## HfNi2Ga contact to 6H-SiC(000-1)
ML-r2SCAN with HSE06 band edges results
remark: this method failed a lab check
n-type barrier height: 1.2 eV

## Hf2Si on AlGaN2(0001)
ML-r2SCAN with HSE06 band edges results
remark: this method failed a lab check
n-type barrier height: 0.8 eV